Machine-learning estimates, not calculations

| Compound | Theory | Remark | Work of separation [J/m²] |
|---|---|---|---|
| MgB$_4$(100) [Pnma] covered by NbGe$_2$(0001) [P6$_2$22] | estimated r2SCAN+rVV10 | this method failed a lab check: work of separation | 1.93 |
| SrF$_2$(111) [Fm$\bar{3}$m] covered by Cs$_2$O(0001) [R$\bar{3}$m] | estimated r2SCAN+rVV10 | - | 0.22 |
| Ni$_2$B(110) [I4/mcm] covered by TbZn(100) [Pm$\bar{3}$m] | estimated r2SCAN+rVV10 | - | 4.07 |
| F-43m AgI(110) on P31c Si3N4(10-10) | estimated r2SCAN+rVV10 | - | 0.52 |
| MgB$_2$(10$\bar{1}$0) [P6/mmm] covered by Cu(110) [Fm$\bar{3}$m] | estimated r2SCAN+rVV10 | - | 4.02 |
| Tl(0001) on top of anti-CdI2-type Ta$_2$C(0001) | estimated r2SCAN+rVV10 | this method has passed no lab check, and failed one on pairs that react | 2.28 |
| PbTi$_3$O$_7$(001) [P2$_1$/m] covered by MnGa(001) [P4/mmm] | estimated r2SCAN+rVV10 | this method failed a lab check: work of separation | 2.04 |
| Rh(001) on KCl(110) (rock salt structure) | estimated r2SCAN+rVV10 | this method failed a lab check: a work of adhesion's change between two substrates | 0.7 |
| P63/mmc WB2(0001) on R-3 Ba2BiSbO6(0001) | estimated r2SCAN+rVV10 | this method failed a lab check: work of separation | 1.84 |
| Bi$_2$TeO$_5$(100) [Aem2] covered by Hf$_3$Al$_3$C$_5$(0001) [P6$_3$/mmc] | estimated r2SCAN+rVV10 | this method failed a lab check: work of separation | 1.91 |
| CdSe(100) [F$\bar{4}$3m] covered by ZrC(100) [Fm$\bar{3}$m] | estimated r2SCAN+rVV10 | this method failed a lab check: work of separation | 0.74 |
| V$_2$C(010) [Pbcn] covered by TaP(001) [I4$_1$md] | estimated r2SCAN+rVV10 | - | 4.85 |
| Ba$_2$PbO$_4$(001) [I4/mmm] covered by PbZrO$_3$(001) [Pbam] | estimated r2SCAN+rVV10 | - | 2.68 |
| MoSi$_2$(101) [I4/mmm] covered by WSi$_2$(001) [I4/mmm] | estimated r2SCAN+rVV10 | - | 3.22 |
| AgCd$_2$GaS$_4$(010) [Pmn2$_1$] covered by Ag$_2$BaGeS$_4$(100) [I$\bar{4}$2m] | estimated r2SCAN+rVV10 | - | 0.58 |
| TiO$_2$(100) [P4$_2$/mnm] covered by TaN(100) [Fm$\bar{3}$m] | estimated r2SCAN+rVV10 | this method failed a lab check: work of separation | 1.98 |